Machine-learning estimates, not calculations

monoclinic ZrO2 [P21/c], Fe on Zr's site next to La on Zr's site by ML-DFT-HSE06 (remark: shallow levels aren't counted) => (2+/+) thermodynamic transition level above the valence band edge 0.2 eV
rutile GeO2 [P42/mnm], Be on Ge's site next to a vacancy of Ge by ML-predicted DFT-HSE06 (remark: shallow levels aren't counted) => (5-/6-) thermodynamic transition level above the valence band edge 3.07 eV
cubic CeO₂, C-for-O substitution paired with a Hf-for-Ce substitution by ML-DFT-HSE06 (remark: shallow levels aren't counted) => acceptor ionization energy (0/-) 2.75 eV
Ga2O3 [C2/m], Sn migration by the interstitial mechanism, β-phase, charge 0 by ML-predicted DFT-HSE06 => migration barrier 0.61 eV
alpha-quartz SiO2 [P3221], Be on Si's site next to interstitial K by ML-estimated DFT-HSE06 => association energy (energy released on pairing) for Be_{Si} (q = -2) + Kᵢ (q = +1) ⇌ (Be_{Si}–Kᵢ) (q = -1) 2.84 eV
monoclinic HfO₂ [P2₁/c, no. 14], As-for-Hf substitution paired with a Ti-for-Hf substitution by surrogate DFT-HSE06 => association energy (energy released on pairing) for As_{Hf} (q = +1) + Ti_{Hf} (q = 0) ⇌ (As_{Hf}–Ti_{Hf}) (q = +1) 0.26 eV
tetragonal SrTiO₃, Cu-for-Ti substitution paired with interstitial Ni by surrogate DFT-HSE06 => association energy (energy released on pairing) for EF at the CBM 0.6 eV
HfSiO₄ [I4₁/amd, no. 141], O on the Hf site paired with a Re-for-Si substitution by ML-predicted DFT-HSE06 => association energy (energy released on pairing) for O_{Hf} (q = -2) + Re_{Si} (q = 0) ⇌ (O_{Hf}–Re_{Si}) (q = -2) 2.58 eV
gallium arsenide (GaAs), Cl-for-As substitution paired with a Mo-for-Ga substitution by estimated DFT-HSE06 => association energy (energy released on pairing) for EF at the VBM -0.4 eV
cubic Y2O3 [Ia-3], C on Y's site next to Ge on Y's site by ML-estimated DFT-HSE06 (remark: shallow levels aren't counted) => (2+/0) thermodynamic transition level above the valence band edge 3.33 eV
gallium antimonide (GaSb), Mo-for-Ga substitution paired with a Sb monovacancy by estimated DFT-HSE06 (remark: shallow levels aren't counted) => (-/2-) thermodynamic transition level below the conduction band edge 0.1 eV
magnesium oxide (MgO), Cl-for-O substitution paired with interstitial Ni by ML-estimated DFT-HSE06 (remark: shallow levels aren't counted) => acceptor ionization energy (0/-) 6.52 eV
cubic diamond (C), Be at a substitutional site paired with Sb at a substitutional site by surrogate DFT-HSE06 => association energy (energy released on pairing) for Be_{C} (q = -1) + Sb_{C} (q = +1) ⇌ (Be_{C}–Sb_{C}) (q = 0) 2.85 eV
β-Si₃N₄, Hf-for-Si substitution paired with interstitial Na by ML-estimated DFT-HSE06 => association energy (energy released on pairing) for Hf_{Si} (q = -1) + Naᵢ (q = +1) ⇌ (Hf_{Si}–Naᵢ) (q = 0) 1.02 eV
α-Al₂O₃, Br-for-O substitution paired with a Mg-for-Al substitution by surrogate DFT-HSE06 (remark: shallow levels aren't counted) => (0/2-) thermodynamic transition level above the valence band edge 7.91 eV
indium gallium zinc oxide (InGaZnO₄) [P2/m, no. 10], Mg-for-In substitution paired with a Sn-for-In substitution, ordered mixed crystal by estimated DFT-HSE06 => association energy (energy released on pairing) for Mg_{In} (q = -1) + Sn_{In} (q = +1) ⇌ (Mg_{In}–Sn_{In}) (q = 0) 0.36 eV
4H-SiC [P63mc], Mg on Si's site next to interstitial N by ML-DFT-HSE06 => association energy (energy released on pairing) for neutral pair from neutral constituents 2.4 eV
rhombohedral LaAlO₃, W-for-La substitution paired with an Al monovacancy by estimated DFT-HSE06 => association energy (energy released on pairing) for W_{La} (q = +3) + V_{Al} (q = -1) ⇌ (W_{La}–V_{Al}) (q = +2) 1.22 eV
zinc telluride (ZnTe), migration of the Pt interstitial, neutral by ML-DFT-HSE06 => migration barrier 0.66 eV
hafnium zirconium oxide (HfZrO₄) [Pc, no. 7], W-for-Hf substitution paired with interstitial Li, ordered mixed crystal by ML-estimated DFT-HSE06 (remark: shallow levels aren't counted) => (3+/2+) thermodynamic transition level above the valence band edge 3 eV
h-BN, La-for-B substitution paired with a P-for-B substitution by ML-DFT-HSE06 (remark: shallow levels aren't counted) => (-/2-) thermodynamic transition level above the valence band edge 5.13 eV
gallium nitride (GaN), C-for-Ga substitution paired with a La-for-Ga substitution by estimated DFT-HSE06 => association energy (energy released on pairing) for neutral pair from neutral constituents 1.04 eV
2H-WS2 [P63/mmc], Al on W's site next to Cl on S's site by surrogate DFT-HSE06 => association energy (energy released on pairing) for Al_{W} (q = -2) + Cl_{S} (q = +1) ⇌ (Al_{W}–Cl_{S}) (q = -1) 1.63 eV
aluminum nitride (AlN), Sn-for-Al substitution paired with an Y-for-Al substitution by surrogate DFT-HSE06 (remark: shallow levels aren't counted) => (+/-) thermodynamic transition level below the conduction band edge 1.23 eV